compound & functional & remark & W_sep [J/m²] \\
\hline
ζ-Fe2N-type Mo2C(101)/Cu(111) interface & ML-r²SCAN+rVV10 & this method failed a lab check & 3.3 \\
fluorite-type SrF2(111)/CuZn(110) interface & ML-r²SCAN+rVV10 & this method failed a lab check & 0.4 \\
Y-ended aluminium diboride-type YB2(11−21)/Hf(0001) interface & ML-r²SCAN+rVV10 & this method failed a lab check & 2.9 \\
ThH2-type Pt2Si(100)/CoAl(110) interface & ML-r²SCAN+rVV10 & this method failed a lab check & 3.5 \\
rock salt-type NbC(001)/Cu3Au(111) interface & ML-r²SCAN+rVV10 & this method failed a lab check & 2.2 \\
wolframite-type InTaO4(010)/Pt(001) interface & ML-r²SCAN+rVV10 & this method failed a lab check & 1.4 \\
rock salt-type KBr(001)/Pt(001) interface & ML-r²SCAN+rVV10 & this method failed a lab check & 0.6 \\
FeB-type TiSi(210)/Tl(0001) interface & ML-r²SCAN+rVV10 & this method failed a lab check & 1.2 \\
Ca-ended orthorhombic perovskite-type CaZrO3(010)/Ag(111) interface & ML-r²SCAN+rVV10 & this method failed a lab check & 0.8 \\
rutile-type RuO2(100)/Mo(110) interface & ML-r²SCAN+rVV10 & this method failed a lab check & 4.5 \\
tugarinovite-type MoO2(010)/Mo(110) interface & ML-r²SCAN+rVV10 & this method failed a lab check & 3.2 \\
S-ended 211 MAX-type Ti2SC(0001)/TiAl(101) interface & ML-r²SCAN+rVV10 & this method failed a lab check & 2.8 \\
rock salt-type ZrC(110)/Au(111) interface & ML-r²SCAN+rVV10 & this method failed a lab check & 3.0 \\
rutile-type MgF2(100)/Be(0001) interface & ML-r²SCAN+rVV10 & this method failed a lab check & 0.2 \\
trigonal boria-type B2O3(01−11)/Au(111) interface & ML-r²SCAN+rVV10 & this method failed a lab check & 0.3 \\
Ta(110) on ScPO4(100) (zircon structure) & ML-r²SCAN+rVV10 & this method failed a lab check & 1.2 \\
Al(001) on Ta-ended Ta2N(10−11) (ε-Fe2N structure) & ML-r²SCAN+rVV10 & this method failed a lab check & 3.9 \\
CuAu(101) on TaC(001) (rock salt structure) & ML-r²SCAN+rVV10 & this method failed a lab check & 2.1 \\
Al-ended 312 MAX-type Ti3AlC2(0001)/CuAu(101) interface & ML-r²SCAN+rVV10 & this method failed a lab check & 3.0 \\
TiO2(110) (rutile type)/Pd(111) interface & ML-r²SCAN+rVV10 & this method failed a lab check & 1.1 \\
Si3N4(10−10) (β-silicon nitride type)/Be(0001) interface & ML-r²SCAN+rVV10 & this method failed a lab check & 2.2 \\
Pt(111) on TaC(001) (rock salt structure) & ML-r²SCAN+rVV10 & this method failed a lab check & 3.5 \\
Hf-ended aluminium diboride-type HfB2(0001)/Al3Sc(111) interface & ML-r²SCAN+rVV10 & this method failed a lab check & 3.6 \\
Al-ended 312 MAX-type Ti3AlC2(0001)/CuPd(110) interface & ML-r²SCAN+rVV10 & this method failed a lab check & 3.9 \\